Estimated by a model fitted to DFT

Within ML-predicted HSE06, the C_i defect adjacent to substitutional Ba on the Si site in hafnon, HfSiO4 (remark: shallow levels aren't counted) is found to have a ε(-1/-2) − E_V of 4.47 eV.
F on the Si sublattice next to the Li interstitial in 4H-SiC (P63mc) was studied in estimated HSE06 (remark: shallow levels aren't counted), where its +1/0 charge-state transition energy above the VBM equals 1.47 eV.
The nearest-neighbour configuration of a single Mn interstitial and the P-on-Si substitution in c-Si was studied in ML-estimated HSE06, where its binding energy (positive if they attract) (between neutral defects) equals 0.38 eV.
F on the O site paired with a K_i interstitial in α-quartz SiO2 was studied in ML-HSE06, where its complex binding energy for total charge -2 equals 0 eV.
Within estimated HSE06, Ge on C's site next to interstitial F in cubic diamond (C) is found to have a fixed-charge binding energy for Ge_C(0) + F_i(-1) + h⁺ → Ge_C–F_i(0) of 0.41 eV.
Diffusing Co interstitials with charge +1 in GaSb (zinc-blende) was studied in ML-predicted r2SCAN, where its activation energy for migration equals 0.42 eV.
Within ML-estimated HSE06, a single Sr atom replacing La and interstitial Cr side by side in A-La2O3 (remark: shallow levels aren't counted) is found to have a ε(+3/+2) − E_V of 1.5 eV.
Within ML-estimated HSE06, a nearest-neighbor pair of substitutional silicon on the hafnium sublattice and substitutional sodium on the hafnium sublattice in Hf0.5Zr0.5O2 in hafnia's polar orthorhombic form, with Hf and Zr in alternate (001) planes (remark: shallow levels aren't counted) is found to have a depth of the -3/-5 level below the CBM of 0.03 eV.
A nearest-neighbor pair of substitutional silicon on the aluminum sublattice and sulfur at an oxygen site in rhombohedral LaAlO3 (R-3c) was studied in surrogate HSE06 (remark: shallow levels aren't counted), where its transition level for +7/+5 relative to the VBM equals 0.43 eV.
A nearest-neighbor pair of substitutional Mg on the Si sublattice and a Ga_Si substitution in zinc-blende SiGe (an ordered alloy) was studied in ML-HSE06, where its defect-pair binding energy for Ga_Si(-1) + Mg_Si(0) → Ga_Si–Mg_Si(-1) equals 0.07 eV.
A nearest-neighbor pair of Ta in place of one Sn atom and Ga substituting for Sn in litharge-type SnO was studied in ML-predicted HSE06, where its charge-neutral pair binding energy equals 0.69 eV.
Within ML-estimated HSE06, a single N atom replacing F immediately neighbouring the Mg_Ca substitutional defect in CaF2 (Fm-3m) is found to have a binding energy of the pair in charge state -1 of 0.44 eV.
Within ML-HSE06, Ge on Zn's site next to Sn on Zn's site in wurtzite ZnO is found to have a binding energy in the neutral charge state of 0.27 eV.
C on Si's site next to Ta on Si's site in β-Si3N4 was studied in ML-HSE06, where its binding energy (positive if they attract) (C_Si(0) + Ta_Si(+1) → C_Si–Ta_Si(+1)) equals 0.69 eV.
Within ML-estimated r2SCAN, Fe_Zn–V_Zn pair carrying total charge 0 in zinc-blende ZnTe is found to have a kinetic barrier to long-range diffusion of 1.31 eV.
Within ML-HSE06, a Be atom occupying a Ti site paired with a Ti vacancy in anatase TiO2 (I41/amd) is found to have a binding energy (positive if they attract) (Fermi level at the conduction band's bottom) of -0.39 eV.